Machine-learning estimates, not calculations

Formula	Functional	Remark	Interfacial work of separation [J/m²]
P-62m TaN(10-11) on a Fd-3m MgSc2S4(100) substrate	surrogate r2SCAN+rVV10	this method failed a lab check: work of separation	1.69
Pm-3m Ti3AlC(110) on a P213 PdGa(100) substrate	surrogate r2SCAN+rVV10	-	3.48
I4/mmm MoSi2(110) on a P63/mmc BaAgP(11-20) substrate	surrogate r2SCAN+rVV10	this method failed a lab check: work of separation	1.69
Pnma SrNbO3(100) on a Pnma GdScO3(100) substrate	surrogate r2SCAN+rVV10	this method failed a lab check: work of separation	3.29
P63/mmc Pr(0001) on a P-3m1 Pd3P2S8(0001) substrate	surrogate r2SCAN+rVV10	this method failed a lab check: work of separation	2.13
Fm-3m CdF2(110) on a P21/c SrBiO3(010) substrate	surrogate r2SCAN+rVV10	-	1.15
P42/mnm MoO2(101) on P63/mmc Hf(10-11)	surrogate r2SCAN+rVV10	-	4.11
Pm-3n V3Sb(100) on an I4/mmm SrO2(001) substrate	surrogate r2SCAN+rVV10	this method failed a lab check: work of separation	5.51
P63/mmc MoS2(0001) on an I-42d CaGeN2(100) substrate	surrogate r2SCAN+rVV10	-	0.76
Fd-3m TiW(100) [bcc (100)] on a Pm-3n Mo3Si(100) substrate	surrogate r2SCAN+rVV10	-	4.67
Pnma TiSi(001) on a P-3m1 Hf2N2S(0001) substrate	surrogate r2SCAN+rVV10	this method failed a lab check: work of separation	2.34
Fm-3m CoSi2(111) on an I-42d CuAlSe2(101) substrate	surrogate r2SCAN+rVV10	this method failed a lab check: work of separation	1.25